Output of a DFT surrogate

Task: estimate the ML-r2SCAN+rVV10 with HSE06 band edges result for F on Te's site in AsTe2 (P21) (in the growth that favours it most) (remark: further charges may be stable).
Answer: formation energy with Fermi level at valence band top (charge 0) 1.16 eV